Surrogate-model predictions

{"compound": "rhombohedral perovskite LaAlO3", "system": "B on Al's site next to Ba on La's site", "method": "ML-estimated HSE06", "reaction energy gain for B_Al(+1) + Ba_La(-1) → B_Al–Ba_La(0) [eV]": 0.41}
{"compound": "alpha-quartz SiO2", "system": "nearest-neighbour pair of a vacancy on the O sublattice and Y on the Si sublattice", "method": "ML-HSE06", "energy gain upon Y_Si(-1) + v_O(+2) → Y_Si–v_O(+1) [eV]": 4.91}
{"compound": "HfO2", "space_group": "Pca21", "system": "complex of La at a Hf site and a W_Hf substitution", "method": "estimated HSE06", "binding energy associated with La_Hf(-1) + W_Hf(0) → La_Hf–W_Hf(-1) [eV]": 0.15}
{"compound": "zinc-blende SiGe", "system": "substitutional B on the Si sublattice next to Nb on the Si site, an ordered alloy", "method": "ML-HSE06", "binding energy (Fermi level at the conduction band's bottom) [eV]": -0.02}
{"compound": "zinc-blende InP", "space_group": "F-43m", "system": "C_P-Cl_P complex", "method": "estimated HSE06", "binding energy when E_F lies at the valence band's top [eV]": 0.6}
{"compound": "hexagonal La2O3", "system": "F atom at an interstitial site beside substitutional C on the O sublattice", "method": "estimated HSE06", "Fermi-level-dependent binding energy at mid-gap [eV]": 1.69}
{"compound": "bixbyite In2O3", "system": "Ga on In's site next to a vacancy of In", "method": "ML-HSE06", "binding energy, neutral complex from neutral partners [eV]": 0.35}
{"compound": "InGaZnO4", "space_group": "P2/m", "system": "single Fe atom replacing In with the Mn_Ga substitutional defect as its nearest neighbour, an ordered alloy", "method": "ML-estimated HSE06", "binding energy for all-neutral constituents [eV]": 0.07}
{"compound": "hexagonal BN", "system": "first-neighbour pair formed by the Be_B substitutional defect and Li substituting for B", "method": "estimated HSE06", "binding energy (positive if they attract) (Fermi level at the conduction band's bottom) [eV]": -1.96}
{"compound": "α-Al2O3", "system": "Ti on Al's site next to interstitial Ni", "method": "surrogate HSE06", "Fermi-level-dependent binding energy at the valence band's top [eV]": -1.48}
{"compound": "α-CaF2", "system": "single S atom replacing F next to Ta occupying one Ca site", "method": "estimated HSE06", "charge-conserving binding energy for S_F(+3) + Ta_Ca(+3) → S_F–Ta_Ca(+6) [eV]": -1.82}
{"compound": "zinc-blende GaAs", "system": "Al on Ga's site next to Sc on Ga's site", "method": "ML-HSE06", "binding energy (positive if they attract) (between neutral defects) [eV]": -0.01}